Cs<sub>5</sub>IF<sub>4</sub> (C2/m), cesium monovacancy, under the most favorable growth conditions for the defect by ML-r²SCAN with HSE06 band edges (remark: further charges may be stable) → midgap formation energy -0.22 eV